Surrogate-model predictions

Crystal & Method & Remark & Work of separation [J/m²] \\
\hline
tetragonal Cu$_2$WS$_4$(001) on a rhombohedral NaLuS$_2$(10$\bar{1}$4) substrate & estimated r2SCAN+rVV10 & - & 0.4 \\
tetragonal ZnSnAs$_2$(110) on a tetragonal ZnSnP$_2$(110) substrate & estimated r2SCAN+rVV10 & - & 1.8 \\
cubic HoTl(100) on a cubic Ir$_3$Ge$_7$(100) substrate & estimated r2SCAN+rVV10 & - & 3.2 \\
α-MoB(001) on a cubic GeTe(110) substrate & estimated r2SCAN+rVV10 & this method failed a lab check: work of separation & 1.6 \\
fcc Th(100) on a B2 TbMg(100) substrate & estimated r2SCAN+rVV10 & - & 2 \\
IrO$_2$(101)–Sc(0001) interface & estimated r2SCAN+rVV10 & this method has passed no lab check, and failed one on pairs that react & 6.7 \\
cubic Rb$_2$PbCl$_6$(100) on a c-BN(100) substrate & estimated r2SCAN+rVV10 & - & 0.5 \\
cubic NiMnSb(111) on a tetragonal ZnF$_2$(110) substrate & estimated r2SCAN+rVV10 & this method failed a lab check: work of separation & 1.5 \\
P3121 IrGe4(10-11) on P63/mmc VP(10-10) & estimated r2SCAN+rVV10 & - & 1.7 \\
Cmcm TiSi2(010) on P21/c Ba3As14(011) & estimated r2SCAN+rVV10 & this method failed a lab check: work of separation & 1.1 \\
thortveitite-type In$_2$Si$_2$O$_7$(010) on a monoclinic MgWO$_4$(010) substrate & estimated r2SCAN+rVV10 & - & 0.9 \\
HfO$_2$(001) (Pbca) on an orthorhombic SrCaSn(100) substrate & estimated r2SCAN+rVV10 & - & 1.3 \\
rhombohedral RbTmS$_2$(0001) on a tetragonal LuVO$_4$(100) substrate & estimated r2SCAN+rVV10 & - & 0.3 \\
cubic Ge(100) on a cubic ZnSe(100) substrate & estimated r2SCAN+rVV10 & - & 1.2 \\
cubic CoSi$_2$(110) on a cubic GaP(100) substrate & estimated r2SCAN+rVV10 & this method failed a lab check: work of separation & 2.1 \\
tetragonal PbTiO$_3$(100) on a cubic ScF$_3$(100) substrate & estimated r2SCAN+rVV10 & - & 0.7 \\